Estimates, from a fitted model

# ML-estimated tensile modulus [GPa]; ML-estimated formation enthalpy [eV/atom]; ML-estimated highest Γ-point phonon frequency [cm-1]; ML-estimated shear modulus [GPa]
Co5SiZr2 236 -0.56 355 88
Mg2Ge0.35Si0.65 107 -0.29 283 47.4
CaN 96 -0.8 1076 38.8
Ba0.42Ni4Sn1.73Sb10.27 109 -0.25 222 43.3
Cu3Ge4 119 -0.01 254 44.0
Pt0.89Fe0.11 223 -0.11 201 82
SmTl(NbO4)2 125 -2.7 823 48.1
Ni2Sn0.6Zr2.4 148 -0.58 247 53